Estimates from a network trained on simulations for known or invented materials:

Ti2Cr2Sn2AsSe3 in #100; ML-HSE; estimated energy gap 0.00 eV
CdCoSb2O7 in #1; ML-HSE; estimated energy gap 1.91 eV
Sr4HfSi4O14 in #20; ML-HSE; estimated energy gap 6.30 eV
BaPtNpO6 in #149; ML-HSE; estimated energy gap 2.91 eV
SrGa2GeSe6 in #1; ML-DD-r2SCANH with spin-orbit coupling; estimated energy gap 3.13 eV
Cs4BeGa3Ti3O12(PO4) in #4; ML-HSE; estimated energy gap 5.74 eV
RbAcF4 in #123; ML-HSE; estimated energy gap 8.29 eV
NdGaO3 (neodymium gallate) in #167; ML-HSEsol (remark: 4f levels left out); estimated energy gap 5.70 eV
Ni2MgSi2O7 in P-421m; ML-DD-RSH-CAM; estimated energy gap 7.07 eV
Tl2V8O21 in #12; ML-HSE; estimated energy gap 2.32 eV
Sc3YO3(O2)3 in P-1; ML-HSE; estimated energy gap 5.04 eV
YWO4 in Cmmm; ML-GW (G0W0 from r2SCAN); estimated energy gap 1.76 eV
K2Na2PtO4 in C2/m; ML-HSE; estimated energy gap 1.85 eV
MgCd2O3 in #44; ML-HSE; estimated energy gap 1.91 eV
Ag2Ce2N2TeSe in #3; ML-HSE; estimated energy gap 1.03 eV
Cu8Hg3CdGe4O16 in #44; ML-HSE; estimated energy gap 0.84 eV
SiCF6 in Pmna; ML-DD-r2SCANH with spin-orbit coupling; estimated energy gap 11.26 eV
Dy12Ge5S28 in #12; ML-HSE (remark: 4f levels left out); estimated energy gap 2.49 eV
MnInSi in #139; ML-HSE; estimated energy gap 0.00 eV
Be2Ga2S5 in #5; ML-DD-RSH-CAM with spin-orbit coupling; estimated energy gap 4.22 eV
Sc2NiSi in #42; ML-HSE; estimated energy gap 0.00 eV
CsCrAs2O7 in #14; ML-HSE; estimated energy gap 4.57 eV
NbHf16Ti5O44 in P1; ML-HSE; estimated energy gap 1.83 eV
Li3Si6BiB2C3O24 in #2; ML-DD-RSH-CAM with spin-orbit coupling; estimated energy gap 8.57 eV
Be7AlAsTe7 in #25; ML-GW (G0W0 from r2SCAN); estimated energy gap 2.82 eV
LaHPo in P-6m2; ML-HSE; estimated energy gap 2.26 eV
La2VIrGe2 in Pmc21; ML-HSE; estimated energy gap 0.00 eV
LaSBr (lanthanum sulfide bromide) in #14; ML-HSE; estimated energy gap 3.79 eV
PbPa2MoO8 in #65; ML-HSE; estimated energy gap 1.58 eV
NaBC in #140; ML-HSE; estimated energy gap 1.05 eV
As2S3 in P21/c; ML-HSE; estimated energy gap 2.70 eV
Li2CoSiS4 in Pnma; ML-HSE; estimated energy gap 3.30 eV